# Estimates from a network trained on simulations for materials that may not exist (not first-principles results)

Fm-3m Al(100) on P-3m1 La2O2Se(01-11), fit 2; ML-r²SCAN+rVV10 (remark: this method failed a lab check); work of separation: 0.85 J m⁻²
amorphous Si24Ge9Te51Se16; ML-r²SCAN+rVV10 (remark: a learned potential made the glass); ΔE_form: -0.06 eV atom⁻¹
a-ZrO2 covered by largely disordered Tl3Hf, with 2 O/nm² at the interface; ML-r2SCAN (remark: a learned potential made the glass); unrelaxed W_sep: 2.66 J m⁻²
orthorhombic In4Ir2Sc5 in Pmmn, neutral Va_Sc, Sc-rich; ML-r2SCAN; energy of formation: 2.01 eV